Output of a DFT surrogate for possibly hypothetical materials (not calculations)

When a neutral missing Ir atom in hexagonal IrPd3 intermetallic (P6_3/mmc, hexagonal) (iridium-rich environment) is calculated with ML-r²SCAN, the formation energy is 0.6 eV.